{"formula": "Y₂Be₃VNi₂B₃", "sg": "#63", "xc": "ML-r2SCAN meta-GGA", "phonon-limited resistivity at 300 K [μΩ cm]": 43.6}
{"formula": "amorphous Si32Ge40Se28", "xc": "ML-r2SCAN+rVV10", "remark": "a learned potential made the glass", "Young's modulus [GPa]": 63}
{"formula": "SrAlGeN₃", "sg": "#4", "xc": "ML-r2SCAN meta-GGA", "hole mass [m_e]": 1.62}
{"formula": "amorphous As89Nb11 oxynitride with 75% N", "xc": "ML-r2SCAN+rVV10", "remark": "a learned potential made the glass", "formation energy [eV/atom]": -0.53}
{"formula": "amorphous GaSiSbSe (atomic ratio Ga:Si:Sb:Se = 7:3:25:65)", "xc": "an ML model of a learned potential", "density [g/cm³]": 4.91}
{"formula": "magnesium scandium sulfide", "sg": "#24", "xc": "ML-r2SCAN meta-GGA", "hole mass [m_e]": 1.00}
{"formula": "Bi", "sg": "R-3m", "case": "dilute Cu solute", "xc": "ML-r2SCAN+rVV10", "heat of solution from its element [eV]": 1.65}
{"formula": "Sr3IrAu3", "sg": "C2/m", "xc": "ML-r2SCAN meta-GGA", "energy of formation [eV/atom]": -0.63}
{"formula": "InAs/In₀.₅₆₂₅Ga₀.₄₃₇₅As₀.₈₁₂₅Sb₀.₁₈₇₅ heterojunction, coherently strained to (001)-oriented In₀.₆₂₅Al₀.₃₇₅As", "xc": "ML-HSE06 + spin-orbit coupling", "remark": "this method failed a lab check", "hole barrier from the first layer into the second [eV]": -0.12}
{"formula": "InP(100) [F4̄3m] contacted by Co(111) [Fm3̄m], fit 2", "xc": "ML-r2SCAN+rVV10 with HSE06 band edges", "remark": "this method failed a lab check", "electron barrier [eV]": 0.62}
{"formula": "film of Ni(001) on LiYF₄(101)", "xc": "ML-r2SCAN+rVV10", "remark": "this method failed a lab check", "work of separation [J/m²]": 0.63}
{"formula": "Sr2Mn2OSe2F2", "sg": "I4/mmm", "case": "(101) surface, from the bulk band edges", "xc": "ML-r2SCAN meta-GGA", "ionization energy [eV]": 3.18}
{"formula": "CaYFeO₇", "sg": "#20", "xc": "ML-r2SCAN+rVV10", "estimated band gap [eV]": 0.81}
{"formula": "Sr₈GdSnTeRh₈", "sg": "#155", "xc": "ML-HSE06 hybrid DFT", "estimated band gap [eV]": 0.00}
{"formula": "Pt₄V₂Ga", "sg": "#99", "xc": "ML-optB86b-vdW", "estimated band gap [eV]": 0.00}
{"formula": "ScNb₂B₃", "sg": "#71", "xc": "ML-r2SCAN meta-GGA", "phonon-limited resistivity at 300 K [μΩ cm]": 19.9}
{"formula": "TiP/GaAs(001) metal-semiconductor junction", "xc": "ML-r2SCAN meta-GGA", "interface energy [J/m²]": 1.21}
{"formula": "amorphous Si₂₄.₂Ta₆.₂Sc₂.₃O₆₇.₃", "xc": "ML-r2SCAN meta-GGA", "remark": "a learned potential made the glass", "formation energy [eV/atom]": -2.96}
{"formula": "Ca₃GeSe₄(001)", "sg": "#123", "xc": "ML-r2SCAN meta-GGA", "surface energy [J/m2]": 0.34}
{"formula": "Ga2Fe10Si3Sn", "sg": "R-3m", "xc": "ML-r2SCAN meta-GGA", "energy of formation [eV/atom]": -0.09}
{"formula": "LaScO₃(001) [Pnma]/CaSO₄(001) [Cmcm]", "xc": "ML-r2SCAN+rVV10 with HSE06 band edges", "valence offset (film less substrate) [eV]": 1.70}
{"formula": "γ-lithium orthothiophosphate", "xc": "an ML model of a calculation of effective masses (r2SCAN on HSE06's structure, without spin-orbit coupling)", "mean hole mass [mₑ]": 1.62}
{"formula": "C₁₆H₂₁ClNRu", "sg": "#2", "xc": "ML-r2SCAN+rVV10", "hole mass [m_e]": 23.7}
{"formula": "YVO₃", "sg": "#74", "xc": "ML-r2SCAN+U", "shear modulus [GPa]": 84}
{"formula": "Sc₃InS(221)", "sg": "#221", "xc": "an ML model of the study of adsorption in HSE06 (starting from r2SCAN's structures)", "adsorption energy of H by HSE06 [eV]": -1.22}
{"formula": "TaIr₃Mo", "sg": "#8", "xc": "ML-r2SCAN meta-GGA", "plasma frequency [eV]": 4.29}
{"formula": "Sr₃Al₂N₄", "sg": "#52", "case": "F in an interstitial position (Fᵢ)", "xc": "an ML model of the study of a defect (r2SCAN+rVV10, against HSE06's band edges)", "remark": "further charges may be stable", "defect's formation energy in mid-gap, under the growth that favours it [eV]": 1.71}
{"formula": "3C-aluminum nitride", "case": "Mg at the Al position (MgAl), under the most favorable growth conditions for the defect", "xc": "ML-r2SCAN with HSE06 band edges", "remark": "further charges may be stable", "formation energy with Fermi level in mid gap [eV]": 1.31}
{"formula": "amorphous HfO₂ with a Ti₃Sr overlayer", "xc": "ML-r2SCAN meta-GGA", "remark": "a learned potential made the glass; this method failed a lab check", "effective work function [eV]": 3.24}
{"formula": "Ia-3 Gd2O3(110) on Cmc21 WP2(021)", "xc": "ML-r2SCAN+rVV10", "remark": "this method failed a lab check", "work of separation [J/m²]": 1.32}
{"formula": "amorphous As28Se72", "xc": "ML-HSE06 hybrid DFT", "remark": "a learned potential made the glass", "estimated gap without tail states [eV]": 2.16}
{"formula": "Mg₀.₅₆₂₅Zn₀.₄₃₇₅Se/In₀.₆₂₅Al₀.₃₇₅As₀.₁₈₇₅P₀.₈₁₂₅ heterojunction, coherently strained to (001)-oriented In₀.₃₇₅Ga₀.₆₂₅As", "xc": "ML-HSE06 + spin-orbit coupling", "remark": "this method failed a lab check", "electron barrier from the first layer into the second [eV]": -0.05}